{"compound": "BaHf0.75Zr0.25O3–CaSnO3 heterointerface, pseudomorphic on PbHfO3(001)", "method": "an ML model of a dielectric-dependent hybrid+SOC", "remark": "this method failed a lab check", "valence band offset (first layer relative to the second layer) [eV]": 0.2}
{"compound": "K0.5Ag0.5TaO3/PbHfO3 on NdGaO3(001)", "method": "an ML model of a dielectric-dependent hybrid+SOC", "remark": "this method failed a lab check", "valence band offset (first layer relative to the second layer) [eV]": -0.6}
{"compound": "Sr0.5Pb0.5Sn0.75Ti0.25O3–Ca0.5Ba0.5ZrO3 heterointerface, pseudomorphic on SrTiO3(001)", "method": "an ML model of a dielectric-dependent hybrid+SOC", "remark": "this method failed a lab check", "valence band offset (first layer relative to the second layer) [eV]": 1.1}
{"compound": "β-Al0.75In0.5Ga0.75O3–β-Ga1.75Al0.25O3 heterointerface, pseudomorphic on β-Al0.25In0.25Ga1.5O3(001)", "method": "an ML model of a dielectric-dependent hybrid+SOC", "remark": "this method failed a lab check", "valence band offset (first layer relative to the second layer) [eV]": 0.0}
{"compound": "Ba0.5Pb0.5Hf0.75Sn0.25O3–YLuO3 heterointerface, pseudomorphic on SrSnO3(001)", "method": "an ML model of a dielectric-dependent hybrid+SOC", "remark": "this method failed a lab check", "valence band offset (first layer relative to the second layer) [eV]": -0.3}
{"compound": "PbTi0.5Zr0.5O3–PbSn0.75Zr0.25O3 heterointerface, pseudomorphic on Ba0.5Pb0.5TiO3(001)", "method": "an ML model of a dielectric-dependent hybrid+SOC", "remark": "this method failed a lab check", "valence band offset (first layer relative to the second layer) [eV]": 0.4}
{"compound": "Sr0.5Ba0.5TiO3–LaScO3 heterointerface, pseudomorphic on K0.5Ag0.5TaO3(001)", "method": "an ML model of a dielectric-dependent hybrid+SOC", "remark": "this method failed a lab check", "valence band offset (first layer relative to the second layer) [eV]": 0.3}
{"compound": "KSb0.75Ta0.25O3–PbTiO3 heterointerface, pseudomorphic on LaAl0.25In0.75O3(001)", "method": "an ML model of a dielectric-dependent hybrid+SOC", "remark": "this method failed a lab check", "valence band offset (first layer relative to the second layer) [eV]": -1.4}
{"compound": "BaTi0.5Zr0.5O3–Y0.5La0.5ScO3 heterointerface, pseudomorphic on PbSnO3(001)", "method": "an ML model of a dielectric-dependent hybrid+SOC", "remark": "this method failed a lab check", "valence band offset (first layer relative to the second layer) [eV]": 0.0}
{"compound": "SrSnO3/LaScO3 on AgNbO3(001)", "method": "an ML model of a dielectric-dependent hybrid+SOC", "remark": "this method failed a lab check", "valence band offset (first layer relative to the second layer) [eV]": -0.8}
{"compound": "β-Al0.5In0.25Ga1.25O3/β-AlIn0.5Ga0.5O3 on β-Ga2O3(010)", "method": "an ML model of a dielectric-dependent hybrid+SOC", "remark": "this method failed a lab check", "valence band offset (first layer relative to the second layer) [eV]": 0.1}
{"compound": "β-Ga1.75In0.25O3–β-Al1.25In0.5Ga0.25O3 heterointerface, pseudomorphic on β-Ga2O3(001)", "method": "an ML model of a dielectric-dependent hybrid+SOC", "remark": "this method failed a lab check", "valence band offset (first layer relative to the second layer) [eV]": 0.1}
{"compound": "BaSnO3–Ca0.5Ba0.5TiO3 heterointerface, pseudomorphic on LaYO3(001)", "method": "an ML model of a dielectric-dependent hybrid+SOC", "remark": "this method failed a lab check", "valence band offset (first layer relative to the second layer) [eV]": -0.6}
{"compound": "β-Al1.25Ga0.75O3/β-Al0.25In0.5Ga1.25O3 on β-Ga2O3(001)", "method": "an ML model of a dielectric-dependent hybrid+SOC", "remark": "this method failed a lab check", "valence band offset (first layer relative to the second layer) [eV]": -0.4}
{"compound": "AgNbO3–PbSnO3 heterointerface, pseudomorphic on LaInO3(001)", "method": "an ML model of a dielectric-dependent hybrid+SOC", "remark": "this method failed a lab check", "valence band offset (first layer relative to the second layer) [eV]": 0.3}
{"compound": "Y0.5Bi0.5GaO3/NaNbO3 on KTa0.5Nb0.5O3(001)", "method": "an ML model of a dielectric-dependent hybrid+SOC", "remark": "this method failed a lab check", "valence band offset (first layer relative to the second layer) [eV]": 0.7}
{"compound": "PbGe0.25Hf0.75O3–SrZrO3 heterointerface, pseudomorphic on Sr0.5Pb0.5SnO3(001)", "method": "an ML model of a dielectric-dependent hybrid+SOC", "remark": "this method failed a lab check", "valence band offset (first layer relative to the second layer) [eV]": 1.2}
{"compound": "CaGe0.5Sn0.5O3–Bi0.5La0.5ScO3 heterointerface, pseudomorphic on CaZr0.75Hf0.25O3(001)", "method": "an ML model of a dielectric-dependent hybrid+SOC", "remark": "this method failed a lab check", "valence band offset (first layer relative to the second layer) [eV]": -1.4}
{"compound": "Ba0.5Ca0.5Hf0.25Sn0.75O3–SrTiO3 heterointerface, pseudomorphic on PbHf0.75Sn0.25O3(001)", "method": "an ML model of a dielectric-dependent hybrid+SOC", "remark": "this method failed a lab check", "valence band offset (first layer relative to the second layer) [eV]": -1.0}
{"compound": "NaTaO3–NaNbO3 heterointerface, pseudomorphic on SrTiO3(001)", "method": "an ML model of a dielectric-dependent hybrid+SOC", "remark": "this method failed a lab check", "valence band offset (first layer relative to the second layer) [eV]": -0.2}
{"compound": "PbTiO3/LaAl0.75Sc0.25O3 on BiAl0.75Sc0.25O3(001)", "method": "an ML model of a dielectric-dependent hybrid+SOC", "remark": "this method failed a lab check", "valence band offset (first layer relative to the second layer) [eV]": 1.3}
{"compound": "CaTiO3–Pb0.5Sr0.5HfO3 heterointerface, pseudomorphic on KTaO3(001)", "method": "an ML model of a dielectric-dependent hybrid+SOC", "remark": "this method failed a lab check", "valence band offset (first layer relative to the second layer) [eV]": -0.7}
{"compound": "SrHfO3–Pb0.5Sr0.5HfO3 heterointerface, pseudomorphic on La0.5Bi0.5Ga0.25Sc0.75O3(001)", "method": "an ML model of a dielectric-dependent hybrid+SOC", "remark": "this method failed a lab check", "valence band offset (first layer relative to the second layer) [eV]": -1.2}
{"compound": "β-In0.25Al0.75GaO3–β-Al1.25In0.5Ga0.25O3 heterointerface, pseudomorphic on β-Al0.25Ga1.75O3(−201)", "method": "an ML model of a dielectric-dependent hybrid+SOC", "remark": "this method failed a lab check", "valence band offset (first layer relative to the second layer) [eV]": -0.1}
{"compound": "SrSnO3–Pb0.5Ca0.5SnO3 heterointerface, pseudomorphic on Ba0.5Sr0.5TiO3(001)", "method": "an ML model of a dielectric-dependent hybrid+SOC", "remark": "this method failed a lab check", "valence band offset (first layer relative to the second layer) [eV]": -1.5}
{"compound": "PbHfO3–Sr0.5Ca0.5Zr0.5Hf0.5O3 heterointerface, pseudomorphic on KNbO3(001)", "method": "an ML model of a dielectric-dependent hybrid+SOC", "remark": "this method failed a lab check", "valence band offset (first layer relative to the second layer) [eV]": 1.2}
{"compound": "β-Al0.25In0.25Ga1.5O3–β-Al1.25In0.5Ga0.25O3 heterointerface, pseudomorphic on β-Al0.5Ga1.5O3(001)", "method": "an ML model of a dielectric-dependent hybrid+SOC", "remark": "this method failed a lab check", "valence band offset (first layer relative to the second layer) [eV]": 0.1}
{"compound": "SrZrO3–PbTi0.5Hf0.5O3 heterointerface, pseudomorphic on BaTi0.75Ge0.25O3(001)", "method": "an ML model of a dielectric-dependent hybrid+SOC", "remark": "this method failed a lab check", "valence band offset (first layer relative to the second layer) [eV]": -1.4}
{"compound": "Pb0.5Sr0.5TiO3–YInO3 heterointerface, pseudomorphic on PbHfO3(001)", "method": "an ML model of a dielectric-dependent hybrid+SOC", "remark": "this method failed a lab check", "valence band offset (first layer relative to the second layer) [eV]": 0.8}
{"compound": "Sr0.5Ba0.5HfO3–NaSbO3 heterointerface, pseudomorphic on SrHfO3(001)", "method": "an ML model of a dielectric-dependent hybrid+SOC", "remark": "this method failed a lab check", "valence band offset (first layer relative to the second layer) [eV]": -0.1}
{"compound": "Ca0.5Sr0.5TiO3–CaTiO3 heterointerface, pseudomorphic on CaZr0.75Ti0.25O3(001)", "method": "an ML model of a dielectric-dependent hybrid+SOC", "remark": "this method failed a lab check", "valence band offset (first layer relative to the second layer) [eV]": 0.1}
{"compound": "NaSbO3–AgNb0.75Ta0.25O3 heterointerface, pseudomorphic on La0.5Y0.5ScO3(001)", "method": "an ML model of a dielectric-dependent hybrid+SOC", "remark": "this method failed a lab check", "valence band offset (first layer relative to the second layer) [eV]": -1.2}